Surrogate-model predictions

## monoclinic hafnium dioxide (P2_1/c, monoclinic), nitrogen–tin defect pair (N_i–Sn_Hf)
ML-estimated HSE results
remark: shallow levels aren't counted
double donor level (+1/+2) below Ec: 3.65 eV